Estimates, from a fitted model

ML-estimated band-gap energy [eV]:
Ca3In2P4: 1.48
ZnCu2SnSe3.38S0.62: 1.10
BeP2: 1.70
Tm2Ag4Mo4SeO16: 2.26
SnGe(BS3)2: 2.33
Ca4CoO6: 1.72
Bi1.5Sb0.5Te2S: 0.28
Bi4Ge0.4Si2.6O12: 4.33
AlCdGaHg4O8 (F-43m, #216): 2.49
GdIn3Se6: 1.06
EuSnHgSe4: 1.79
InAgGe3S8: 2.51
FeCo(GaN2)2: 1.24
Sm2S0.92Se0.08O2: 4.08
Fe0.0606Ge0.9494Te: 0.65
CsK(YSe4)2: 1.80